Crystal & Symmetry & Theory & Predicted VBM–CBM gap [eV] \\
\hline
NaTh$_{2}$S$_{3}$ & C2/m & ML-DFT-r2SCAN & 0.00 \\
C6HCl4NO2 & P-1 & ML-r2SCAN+rVV10 & 2.26 \\
Ti$_{2}$Ga$_{2}$N & P3 & ML-DFT-r2SCAN & 0.00 \\
TiO2(N2O4) & P-1 & ML-r2SCAN+U & 2.53 \\
Fe4Cu4S5O5 & P321 & ML-DFT-r2SCAN & 0.00 \\
Tl$_{2}$SnTe$_{3}$ & Pnma & ML-DFT-r2SCAN & 0.52 \\
CaMgGe$_{3}$ & Pm$\bar{3}$n & ML-DFT-r2SCAN & 0.00 \\
NaSnB6 & Cmce & ML-DFT-r2SCAN & 1.86 \\